Throughout this document, values are a machine-learned model's estimates of what the named functional would produce, not calculations or measurements. Some random noise has been added.

At the estimated hybrid DFT (HSE06) level, the binding energy of the complex for neutral defects (> 0 is attractive) for an O interstitial paired with the Na interstitial in monoclinic zirconia (P2₁/c) is about 2.4 eV.
For the vacancy-dopant cluster S2Bi2V in Si, the total association energy (energy released when the vacancy and all dopants come together, all species neutral) expected from estimated hybrid DFT (HSE06) is about 8.81 eV.
The estimated hybrid DFT (HSE06) number for the trapping energy (energy released when the neutral cluster binds one more neutral interstitial) of the complex formed when interstitial Hf joins a cluster of one Te substituted next to a vacancy in diamond cubic Si (Fd-3m) is 3.4 eV.
Going by estimated DFT (r2SCAN), the interfacial segregation energy for one Pt atom in an interstitial position sitting between the Ni2Si film and the Ge(110) surface (remark: an idealized interface) should be -2.10 eV.
In this work, the association energy (neutral pair from neutral constituents, energy cost of separating the pair) for a pair made of lanthanum-site vanadium and a cobalt interstitial defect in hexagonal La<sub>2</sub>O<sub>3</sub> at the estimated hybrid DFT (HSE06) level is about 2.3 eV.
The film-substrate work of separation (including relaxation, with the impurity remaining on the surface where it is more stable) for TiAl(101) on polar orthorhombic hafnia-type ZrO2(210) with Cl at 0.19 monolayer coverage trapped beneath the film (remark: this method failed a lab check: a work of adhesion's change between two substrates), according to estimated r2SCAN+rVV10, is 1.0 J/m².
According to estimated hybrid DFT (HSE06), the binding energy of the complex (energy released on pairing) for neutral defects for the bismuth–indium complex (Bi_Ge–In_Ge) in diamond-cubic Ge equals 1.13 eV.
Evaluating the segregation energy (best interface site versus semiconductor bulk, negative values favour pile-up) for the B interstitial at the plane of contact between WSi2 and Si(001) (remark: an idealized interface) with estimated DFT (r2SCAN) gives -3.4 eV.
As for Zr-terminated ZrB2(0001) coated with CuAu(101), with 9.0 atoms/nm² of N at the boundary (remark: this method has passed no lab check, and failed one on pairs that react), the work of adhesion (energy per area to part the interface into relaxed surfaces, leaving the impurity where the energy is lower) with estimated r2SCAN+rVV10 comes out at about 1.80 J/m².
